ML-DFT (r2SCAN) predicts that the Hf2Ga3–CdTe(001) interface has an interfacial energy σ of 0.7 J/m^2. ML-DFT (r2SCAN) predicts that the MoSi2–InGaP2(001) interface has an interfacial energy σ of 1.7 J/m^2. ML-DFT (r2SCAN) predicts that V3Si on c-BN(001) has an interfacial energy σ of 3.4 J/m^2. ML-DFT (r2SCAN) predicts that the Ni3Ge–GaAs(110) interface has an interfacial energy σ of 1.1 J/m^2.